Output of a DFT surrogate for real and hypothetical materials (not first-principles results)

## Rb₂Pb₄O₇ [#2], (102) surface plane, from the bulk band edges
ML-HSE06 results
ionization potential: 4.9 eV

## ordered SnTe₀.₇₅S₀.₂₅ [#92], (100) surface plane, from the bulk band edges
ML-HSE06 results
ionization potential: 4.3 eV

## BeAlCrSe₄ [#74], (011) surface plane, from the bulk band edges
ML-HSE06 results
ionization potential: 5.9 eV

## lithium tellurate (Li₂TeO₄) [#14], (010) surface plane, from the bulk band edges
ML-r2SCAN results
ionization potential: 7.3 eV

## Ca5MnP4 [Cm], (401) surface, from the bulk band edges
ML-HSE06 results
ionization potential: 3.4 eV

## scandium tellurate (Sc₂TeO₆) [#136], (110) surface plane, from the bulk band edges
ML-r²SCAN+U results
ionization potential: 8.0 eV

## Ra₂CuWO₆ [#225], (100) surface plane, from the bulk band edges
ML-r²SCAN+U results
ionization potential: 3.5 eV

## Ca₆Ge₂N [#14], (102̄) surface plane, from the bulk band edges
ML-HSE06 results
ionization potential: 2.8 eV

## K₂GeAs₂ [#72], (010) surface plane, from the bulk band edges
ML-HSE06 results
ionization potential: 3.2 eV

## RbFeS2 [I-42d], (101) surface, from the bulk band edges
ML-r2SCAN results
ionization potential: 5.0 eV

## BiAlGeO₅ [#55], (211) surface plane, from the bulk band edges
ML-HSE06 results
ionization potential: 7.4 eV

## Hg11H30C11S2N6O8 [P3m1], (11-20) surface, from the bulk band edges
ML-r²SCAN+rVV10 results
ionization potential: 5.7 eV

## Nb6Se7Cl2O7 [P1], (10-1) surface, from the bulk band edges
ML-HSE06 results
ionization potential: 6.2 eV

## Sr₂ZnCoO₄ [#14], (001) surface plane, from the bulk band edges
ML-HSE06 results
ionization potential: 4.8 eV

## hafnium molybdate (HfMo₂O₈) [#164], (101̄1) surface plane, from the bulk band edges
ML-HSE06 results
ionization potential: 10.1 eV

## CaBiCuS₃ [#11], (103̄) surface plane, from the bulk band edges
ML-r2SCAN results
ionization potential: 4.2 eV